Estimates for ideal, clean interfaces

P6/mmm ScB2(0001) on P4/mbm V3B2(201) / surrogate r²SCAN+rVV10 / work of interfacial separation: 6.1 J/m²